These calculated values have been blurred a little, so none is exact

Within approximate HSE06, Ge on Al's site next to Zn on Al's site in wurtzite AlN is found to have a (0/-2) level measured from the valence band maximum of 5.35 eV.
Within approximate HSE06, a nearest-neighbor pair of interstitial hydrogen and a fluorine atom occupying a nitrogen site in wurtzite GaN is found to have a +3/+1 thermodynamic level (from VBM) of 1.44 eV.
The Ti_Hf substitutional defect paired with substitutional N on the O site at nearest-neighbour distance in monoclinic HfO2 was studied in approximate HSE06, where its binding energy (positive if they attract) (N_O(-1) + Ti_Hf(-1) → N_O–Ti_Hf(-2)) equals -0.52 eV.
Within approximate HSE06, an extra O atom between lattice sites paired with the V_Ge defect at nearest-neighbour distance in alpha-Ge is found to have a binding energy (positive if they attract) (between neutral defects) of 1.89 eV.
The Hf-on-Y substitution and Hf occupying one Y site on neighbouring sites in cubic Y2O3 (space group Ia-3) was studied in approximate HSE06, where its energy gain upon Hf_Y(0) + Hf_Y(0) → Hf_Y–Hf_Y(0) equals -0.02 eV.
Within approximate HSE06, a nearest-neighbor pair of Zn in place of one Sn atom and In substituting for Sn in rutile SnO2 (remark: the host may rearrange around In_Sn–Zn_Sn(0)) is found to have a binding energy (positive if they attract) (In_Sn(0) + Zn_Sn(0) → In_Sn–Zn_Sn(0)) of 0.98 eV.
The P_In-P_In complex in zinc-blende InP was studied in approximate HSE06, where its complex binding energy with E_F at mid-gap equals 0.62 eV.
Within approximate r2SCAN, the +1 state of mobile interstitial Ti in zinc-blende BAs (unpaired electrons: 3) (remark: If the spin changes on the way, to 1 unpaired electrons, the barrier in r2SCAN could be as low as 2.75 eV; If the spin changes on the way, to 1 unpaired electrons, the barrier in HSE06 could be as low as 2.76 eV) is found to have a migration enthalpy (in all three dimensions) of 3.7 eV.
Chlorine substituting for carbon next to a vacancy on the silicon site in 4H-SiC (space group P63mc) was studied in approximate HSE06 (remark: v_Si can rearrange into a lower defect), where its charge-conserving binding energy for Cl_C(+3) + v_Si(-1) → Cl_C–v_Si(+2) equals 4.83 eV.
A nearest-neighbor pair of substitutional C on the O sublattice and substitutional C on the Al sublattice in alpha-Al2O3 was studied in approximate HSE06 (remark: C_Al–C_O(+5) may not be converged; the host may rearrange around C_Al–C_O(+5); C_O(+4) may not be converged; a level of C_Al–C_O may be missing), where its binding energy (positive if they attract) (C_Al(+1) + C_O(+4) → C_Al–C_O(+5)) equals 3.07 eV.
Within approximate HSE06, the C-on-O substitution adjacent to an interstitial H atom in HfZrO4 (space group Pc) (an ordered alloy) (remark: the host may rearrange around C_O–H_i(+7); C_O–H_i(+7) may not be converged) is found to have a transition level below conduction band (+7/+5) of 3.42 eV.
Within approximate HSE06, sodium at a zinc site paired with substitutional sodium on the zinc sublattice in wurtzite ZnO (space group P63mc) is found to have a transition level for -1/-2 relative to the VBM of 0.75 eV.
Within approximate HSE06, Si on the As sublattice directly beside the Si_As substitutional defect in zinc-blende GaAs is found to have a pair binding energy (Si_As(-1) + Si_As(-1) + 2 h⁺ → Si_As–Si_As(0)) of -0.33 eV.
The first-neighbour pair formed by one Al atom in place of a host Si atom and an extra Cr atom between lattice sites in diamond cubic Si (space group Fd-3m) was studied in approximate HSE06, where its complex binding energy for total charge +1 equals 1.35 eV.
Within approximate HSE06, the F_O-V_O pair in the +3 charge state in bixbyite In2O3 (remark: The guest and the vacancy have formal charges of one sign, so they may repel, and be kept together only by the definition) is found to have a kinetic barrier to long-range diffusion (in all three dimensions) of 0.91 eV.
A complex of a single P atom replacing Te and an extra H atom between lattice sites at nearest-neighbour separation in cubic ZnTe was studied in approximate HSE06, where its stabilization energy of the pair in P_Te(-1) + H_i(+1) → P_Te–H_i(0) equals 1.65 eV.
Within approximate HSE06, Mg on Ga's site next to a vacancy of Ga in monoclinic Ga2O3 (remark: Mg_Ga–v_Ga(-3) may not be converged; Mg_Ga–v_Ga(-4) may not be converged; Mg_Ga–v_Ga can rearrange into a lower defect) is found to have a (-3/-4) level measured from the valence band maximum of 2.61 eV.
O interstitial in the 0 charge state in BN (space group P63/mmc) (hexagonal) was studied in approximate r2SCAN, where its hopping barrier for long-range diffusion (within the (0 0 1) plane) equals 1.14 eV.
Within approximate HSE06, a nearest-neighbor pair of substitutional phosphorus on the silicon sublattice and carbon at a nitrogen site in orthorhombic Si2N2O is found to have a complex binding energy with E_F at mid-gap of 2 eV.
A nearest-neighbor pair of Si substituting for Ge and F at an O site in alpha-quartz GeO2 (space group P3121) was studied in approximate HSE06 (remark: F_O–Si_Ge(-1) has rearranged away from the named sites), where its fixed-charge binding energy for F_O(-1) + Si_Ge(0) → F_O–Si_Ge(-1) equals -0.38 eV.
Within approximate HSE06, one F atom in place of a host O atom and a single Ga atom replacing Sn side by side in α-SnO (space group P4/nmm) is found to have a (+2/0) level measured from the valence band maximum of 0.15 eV.
The 0 state of interstitial Ni in In0.5Ga0.5As, with In and Ga in alternate (001) planes (the real alloy is mostly random) was studied in approximate r2SCAN, where its hopping barrier for long-range diffusion (in all three dimensions) equals 0.78 eV.
Al on Si's site next to interstitial K in α-quartz SiO2 (space group P3221) was studied in approximate HSE06, where its binding energy with the Fermi level at mid-gap equals 1.4 eV.
A V_O vacancy beside lanthanum in place of one hafnium atom in hafnon, HfSiO4 was studied in approximate HSE06, where its transition level below conduction band (-1/-2) equals 0.92 eV.